| Compound | Symmetry | Case | Functional | Result |
|---|---|---|---|---|
| orthorhombic strontium magnesium germanide (SrMgGe) | Pnma | (101)-oriented surface | ML-r2SCAN | H adsorption energy (r2SCAN) -0.53 eV |
| orthorhombic ruthenium diphosphide(100) surface | Pnnm | - | ML-RPBE | energy of hydrogen adsorption with the revised Perdew–Burke–Ernzerhof (RPBE) functional -0.22 eV |
| tetragonal hafnium iron arsenide (HfFe4As2) | P42/mnm | (211)-oriented surface | an ML model of the study of adsorption in HSE06+D4 (starting from r²SCAN+rVV10's structures) | energy change on oxygen adsorption using the HSE06 hybrid functional with Grimme's D4 dispersion -1.48 eV |
| BaCa2Se3 | P-3m1 | (11-20) surface | ML-BEEF-vdW, on RPBE's structures | BEEF-vdW-computed energy of adsorption for OH 0.51 eV |
| VMo3N | P4/nmm | (100) surface | an ML model of the study of adsorption in HSE06 (starting from r²SCAN's structures) | adsorption energy E_ads of O at the HSE06 level -1.96 eV |
| tetragonal TiV3Zn2Cu8Ge2(110) surface | P4/mmm | - | ML-BEEF-vdW, on RPBE's structures | BEEF-vdW-computed energy of adsorption for CO -1.80 eV |
| trigonal CoPdIr intermetallic | P-3m1 | (10-11)-oriented surface | ML-RPBE | energy of hydrogen adsorption with the revised Perdew–Burke–Ernzerhof (RPBE) functional -0.36 eV |
| monoclinic palladium bismuth arsenide (PdBiAs2) | C2/m | (20-3)-oriented surface | ML-RPBE | ΔE_CH3* (RPBE) 0.96 eV |
| hexagonal CuZr2 intermetallic | P6/mmm | (30-31)-oriented surface | an ML model of the study of adsorption in HSE06 (starting from r²SCAN's structures) | adsorption energy E_ads of S at the HSE06 level -3.82 eV |
| monoclinic tin telluride (Sn2Te3) | C2/m | (31-1)-oriented surface | ML-RPBE | ΔE_HCOO* (RPBE) -0.20 eV |
| tetragonal TiVFe6 intermetallic | P4/mmm | (201)-oriented surface | ML-RPBE | energy of oxygen adsorption with the revised Perdew–Burke–Ernzerhof (RPBE) functional -1.60 eV |
| tetragonal barium manganese silver arsenide (BaMnAgAs2) | I-4m2 | (001)-oriented surface | an ML model of the study of adsorption in HSE06+D4 (starting from r²SCAN+rVV10's structures) | energy change on oxygen adsorption using the HSE06 hybrid functional with Grimme's D4 dispersion 0.14 eV |
| monoclinic Rb2ZnSnS3Se(010) surface | Cm | - | an ML model of the study of adsorption in HSE06 (starting from r²SCAN's structures) | adsorption energy E_ads of O at the HSE06 level 1.90 eV |
| orthorhombic ordered InTe1.5S4.5(210) surface | Pnma | - | an ML model of the study of adsorption in HSE06+D4 (starting from r²SCAN's structures) | energy change on hydrogen adsorption using the HSE06 hybrid functional with Grimme's D4 dispersion 0.15 eV |
| Yb3SiBi4SbAs | Pnnm | (100) surface | ML-RPBE | energy of nitrogen adsorption with the revised Perdew–Burke–Ernzerhof (RPBE) functional 0.26 eV |
| rhombohedral YEr3Co12Ni2Ge8(11-20) surface | R3m | - | an ML model of the study of adsorption in HSE06+D4 (starting from r²SCAN's structures) | E_ads of OH (HSE06+D4) -1.89 eV |
| rhombohedral copper selenide (Cu3Se8) | R-3 | (10-11)-oriented surface | ML-RPBE | energy of oxygen adsorption with the revised Perdew–Burke–Ernzerhof (RPBE) functional 1.92 eV |
| monoclinic Mn5Na6 intermetallic | C2/m | (001)-oriented surface | ML-RPBE | energy of hydrogen adsorption with the revised Perdew–Burke–Ernzerhof (RPBE) functional -0.11 eV |
| tetragonal Pd4Cu3Nb intermetallic | I4/mmm | (114)-oriented surface | ML-RPBE | energy of hydrogen adsorption with the revised Perdew–Burke–Ernzerhof (RPBE) functional -0.37 eV |
| monoclinic lutetium titanium oxide (LuTiO4) | C2/c | (010)-oriented surface | an ML model of the study of adsorption in HSE06+D4 (starting from r²SCAN's structures) | energy change on oxygen adsorption using the HSE06 hybrid functional with Grimme's D4 dispersion 3.58 eV |
| Ni2C | Pnnm | (101) surface | ML-RPBE | energy of hydrogen adsorption with the revised Perdew–Burke–Ernzerhof (RPBE) functional -0.26 eV |
| TaMn2NiPd6 | P4/mmm | (111) surface | ML-r2SCAN | ΔE_CO* (r2SCAN) -1.70 eV |
| rhombohedral TiIr2Ag4 intermetallic | R-3m | (21-31)-oriented surface | ML-RPBE | energy of carbon adsorption with the revised Perdew–Burke–Ernzerhof (RPBE) functional 2.73 eV |
| monoclinic cobalt nickel arsenide (Co3NiAs4) | Pm | (012)-oriented surface | ML-RPBE | energy of sulfur adsorption with the revised Perdew–Burke–Ernzerhof (RPBE) functional -0.47 eV |
| rhombohedral MnAl5Co intermetallic | R-3m | (11-20)-oriented surface | ML-RPBE | ΔE_OH* (RPBE) -1.00 eV |
| Sc4AgZn2Ga | R-3m | (10-11) surface | ML-RPBE | ΔE_OH* (RPBE) -2.02 eV |
| rhombohedral silver sulfide (Ag3S4) | R-3m | (0001)-oriented surface | an ML model of the study of adsorption in HSE06 (starting from r²SCAN's structures) | OH adsorption energy (HSE06) 1.00 eV |
| rhombohedral LiMgAlTeO6(10-17) surface | R3 | - | ML-RPBE | ΔE_OH* (RPBE) 0.66 eV |
| rhombohedral In3AsS3(11-20) surface | R3m | - | ML-BEEF-vdW, on RPBE's structures | BEEF-vdW-computed energy of adsorption for OH 0.23 eV |
| tetragonal zirconium nickel oxide (ZrNiO3) | I4/m | (001)-oriented surface | ML-r2SCAN | O adsorption energy (r2SCAN) 2.57 eV |
| tetragonal ScSiO2N(001) surface | P-4m2 | - | ML-r2SCAN | ΔE_CO* (r2SCAN) -0.77 eV |
| monoclinic CaY2Nb3Ir5 intermetallic | C2/m | (010)-oriented surface | ML-r2SCAN | S adsorption energy (r2SCAN) -3.31 eV |